formula & space group & theory & result \\
\hline
NaSbS & Pnma & ML-GW (G0W0@HSE06) & estimated least direct gap 1.81 eV \\
indium manganese boride (In$_{3}$MnB$_{7}$) & Cmcm & ML-r2SCAN meta-GGA & lowest plasmon 18.3 eV \\
calcium platinum gallium arsenide (Ca$_{2}$Pt$_{4}$Ga$_{3}$As) & P-4m2 & ML-r2SCAN meta-GGA & resistivity times mean free path along worst axis 55 ×10⁻¹⁶ Ω m² \\
LiCa$_{3}$Zr$_{10}$Al$_{4}$Ga$_{2}$Sb & I4/mcm & ML-r2SCAN meta-GGA & elastic constant (C13) 47 GPa \\
rubidium barium silver fluoride (Rb$_{4}$BaAgF$_{10}$) & P-1 & ML-r2SCAN shifted to the HSE06 gap & efficiency of an ideal solar cell 0.5 μm thick by direct absorption 8.2 % \\
Ca6HfSi2Ge3N12 & I-4 & ML-r2SCAN meta-GGA & elastic constant (C12) 89 GPa \\
In$_{2}$Cu$_{2}$Au intermetallic & Cmmm & ML-r2SCAN meta-GGA & permittivity at 633 nm (ε2) 18.0 \\
iridium boride (IrB) & F-43m & ML-r2SCAN meta-GGA & volume 12.0 Å³ per atom \\
MgCo2Ga & P4/mmm & ML-r2SCAN meta-GGA & cohesive energy with spin-orbit coupling 3.43 eV/atom \\
CuAl3Sb2Te2 & P-4m2 & ML-r2SCAN meta-GGA & largest spin moment within a sphere 0.49 μB \\
ZrPt4Ti & I4/mmm & ML-r2SCAN meta-GGA & density 15.7 g/cm³ \\
Gd$_{3}$Zr$_{14}$Ta$_{7}$SnAu$_{7}$ & C2/m & ML-r2SCAN meta-GGA & sunlight absorbed by an opaque piece 40.1 % \\